These calculated values have been blurred a little, so none is exact.

Here the conduction band discontinuity ΔEc (positive if higher in the second layer) for an InAlAs (In content 68.75%)/In0.8125Al0.1875As0.9375P0.0625 heterostructure on a (110) In0.8125Ga0.1875As substrate is given by approximate HSE06 with spin–orbit coupling as about -0.2 eV.
With the approximate DFT-HSE06 functional, the binding energy for neutral defects (positive if bound) for the Pt–Ge complex (PtSi–GeSi) in diamond cubic Si works out to about 0.26 eV.
For a system consisting of Pm-3m TmMg(110)/F-43m GaSb(110) (remark: this method failed a lab check: work of separation), the approximate r2SCAN+rVV10 ideal work of separation (W_sep) is 2.0 J m-2.
According to approximate DFT-HSE06, the binding energy for (Sr_Hf-Y_Hf)^1+ from Sr_Hf^1+ + Y_Hf^0 (positive if bound) for Sr on Hf's site next to Y on Hf's site in HfO2 (Pca21) (remark: the host may rearrange around Sr_Hf–Y_Hf(+1); the host may rearrange around Sr_Hf(+1)) equals 0.6 eV.
The short answer is that the approximate r2SCAN (VASP, relaxed, k points: 4) E_seg relative to the bulk for the Si0.5Ge0.5/amorphous Ti0.50(Si,Ge)0.50 interface (sample 3) with Ga in place of Si at site 1 of layer 3 (neighboring atoms: 2 Ge and 2 Si) is -0.17 eV.
With exchange and correlation described by approximate PBE0, the charge-state transition level (3-/4-) referenced to the VBM for the Ge–C complex (GeAl–CAl) in alpha-Al2O3 (remark: C_Al–Ge_Al(-3) has rearranged away from the named sites; the host may rearrange around C_Al–Ge_Al(-3); C_Al–Ge_Al(-4) can rearrange into a lower defect; C_Al–Ge_Al(-4) has rearranged away from the named sites; the host may rearrange around C_Al–Ge_Al(-4); C_Al–Ge_Al(-4) may not be converged) is 7.0 eV.
Note on the F-43m SiC(100)/Fm-3m NiO(100) interface: conduction band discontinuity ΔEc (positive if higher in the film) with approximate r2SCAN+rVV10 with HSE06 band edges is about -1.5 eV.
For a system consisting of the P21/c La2Si2O7(011)/P2/c GdTaO4(001) interface (remark: 4f levels left out), the approximate r2SCAN+rVV10 with HSE06 band edges conduction band discontinuity ΔEc (positive if higher in the film) is 1.0 eV.
Using approximate DFT-HSE06, we find that the metastable acceptor ionization energy (0/1-) for the N–N complex (NO–NO) in α-quartz GeO2 is 5.16 eV.
